These calculated values have been blurred a little, so none is exact

- wurtzite GaN (P63mc), C substituting for Ga as a nearest neighbour of C substituting for Ga: approximate HSE06 reaction energy gain for C_Ga(+1) + C_Ga(+1) + 2 e⁻ → C_Ga–C_Ga(0) 1.83 eV
- β-Ga2O3, vacant Ga site beside Ge substituting for Ga: approximate HSE06 (remark: v_Ga can rearrange into a lower defect) binding energy (positive if they attract) (between neutral defects) 3.11 eV
- α-Al2O3, extra O atom between lattice sites with C on the Al sublattice as its nearest neighbour: approximate HSE06 fixed-charge binding energy (q = -3) 2.77 eV
- m-HfO2, Zr substituting for Hf adjacent to the Ba_Hf substitutional defect: approximate HSE06 (remark: the host may rearrange around Ba_Hf–Zr_Hf(+1); a lower state of Ba_Hf–Zr_Hf(+1) may be missing; the host may rearrange around Ba_Hf(+1); a lower state of Ba_Hf(+1) may be missing) Fermi-level-dependent binding energy at the host's own trapped hole's level 0.15 eV